Values estimated by a neural network for possibly hypothetical materials:

tetragonal BeZnO2 (I-42d, #122) (at a temperature of 300 K) was studied in ML-r²SCAN+rVV10, where its upper cut-off frequency enclosing 50% of the integrated spectral thermal conductivity κ(ω) equals 77.1 cm⁻¹.
Within ML-r²SCAN, a neutral Y vacancy in YTaN2 (Pnma) (Y-rich) is found to have a total moment difference (final − initial) of 0.00 μ_B.
Sn2GeO3 (Cmc21) was studied in ML-r²SCAN, where its predicted rate of change of the minimum vertical gap with the natural logarithm of volume equals 3.29 eV.
tetragonal YGaSn2 (P4/mmm, #123) was studied in ML-r²SCAN, where its compressional wave velocity equals 3.81 km/s.
orthorhombic SrCuO2(1 1 1) surface (Cmmm, #65) was studied in ML-r²SCAN, where its predicted band gap energy at the crystal face equals 0.56 eV.
Within ML-r²SCAN+U, triclinic ZnFeGa(P2O7)2 (P1, #1) is found to have a C44 of 47.0 GPa.
Within ML-r²SCAN+rVV10 shifted to the HSE06 gap, monoclinic C32H28CaO14MgMo4 (C2/m, #12) is found to have a birefringence at 589 nm of 0.210.
tetragonal ZnNi2Sn3Pt6 (P4/nmm, #129) was studied in ML-r²SCAN, where its E_form (SOC) equals -0.33 eV per atom.